| crystal | symmetry | system | method | remark | result |
|---|---|---|---|---|---|
| Y₃SrO₆ | Cmmm, #65 | - | ML-r2SCAN meta-GGA | - | estimated band gap 0.00 eV |
| 2L-Au₂S₃O₁₀ | - | - | ML-r²SCAN+rVV10 | this method failed a lab check | work of separation W_sep 0.254 J m⁻² |
| ZrGe in contact with InGaAs₂ (001) | - | - | ML-r2SCAN meta-GGA | - | areal energy density of the interface 0.34 J m⁻² |
| amorphous ZrBaON (26.5 at.% Zr, 11.9 at.% Ba, 54.8 at.% O and 6.8 at.% N) | - | - | ML-r²SCAN with HSE06's shift | a learned potential made the glass; this method failed a lab check | estimated Tauc gap 3.99 eV |
| Sn₆V₄Nb₈C₉ | P3̄m1, #164 | (101̄0) surface plane | ML-vdW-DF3-opt2 | - | work function Φ 4.10 eV |
| GdRb₃I₆ | I4/m, #87 | - | ML-r2SCAN meta-GGA | - | estimated band gap 2.75 eV |
| Si₀.₇₅Ge₀.₂₅/ZnSe heterojunction, strained to Si₀.₇₅Ge₀.₂₅ (001) | - | - | ML-HSE06 with spin–orbit coupling | this method failed a lab check | ΔE_v (Si₀.₇₅Ge₀.₂₅ relative to ZnSe) 0.72 eV |
| amorphous SiWON (23.9 at.% Si, 9.8 at.% W, 45.1 at.% O and 21.2 at.% N) | - | - | ML-r2SCAN meta-GGA | a learned potential made the glass | static dielectric constant 7.45 |
| ordered ThMg₁.₅Cd₀.₅ | P6₃/mmc, #194 | V_Th⁰ defect, μ_Th at the Th-rich limit | ML-r²SCAN+rVV10 | - | E_f 2.05 eV |
| Ni₉NbSc₂ | P6₃/mmc, #194 | - | ML-r2SCAN meta-GGA | - | bulk modulus B_0 185 GPa |
| amorphous Al71Ti26Ca3 oxide | - | - | ML-r²SCAN+rVV10 | a learned potential made the glass | density ρ 3.39 g/cm³ |
| Ra₇SiTe₁₂ | Aem2, #39 | for T = 300 K | ML-r²SCAN+rVV10 | - | isotopically pure lattice thermal conductivity 0.39 W m⁻¹ K⁻¹ |